Estimated by a model fitted to DFT

{"formula": "GaN", "case": "interstitial Si, q = 0, wurtzite", "xc": "ML-r2SCAN", "rate-limiting migration barrier [eV]": 1.12}
{"formula": "α-Al2O3", "case": "Si-on-Al substitution adjacent to the Li_i defect", "xc": "ML-predicted HSE06", "Fermi-level-dependent binding energy at the conduction band's bottom [eV]": 1.66}
{"formula": "diamond cubic Si", "sg": "Fd-3m", "case": "first-neighbour pair formed by substitutional Se on the Si site and the F_i defect", "xc": "ML-predicted HSE06", "remark": "shallow levels aren't counted", "+1/0 ionization level above the VBM [eV]": 1.11}
{"formula": "diamond", "case": "interstitial Cl next to an extra, interstitial Ni atom", "xc": "surrogate HSE06", "remark": "shallow levels aren't counted", "+1/0 charge-state transition energy above the VBM [eV]": 2.58}